Estimates, from a fitted model

Columns: ML-estimated electronic dielectric constant; ML-estimated shear modulus G [GPa]; ML-estimated band gap [electron-volts]; ML-estimated Debye temperature [K]; ML-estimated hardness [gigapascals]
MgNb2Pb3S9 is 9 24.0 1.38 234 1.93
BeInF5 is 1.9 20.5 7.42 304 2.73
NaAl2O5 is 2.6 62 5.85 667 7.5
Ga1.9Bi0.1Te4Fe is 11 18.3 0.82 193 2.17
SrFe4P12 is 19 115 0.23 654 11.2